crystal  space group  case  theory  ionization potential (IP) [eV]
tetragonal WSiO$_{5}$(001) surface  P4/n  from the bulk band edges  ML-HSE06  9.67
KNiPaS3  Cmcm  (310) surface, from the bulk band edges  ML-r2SCAN+rVV10  4.26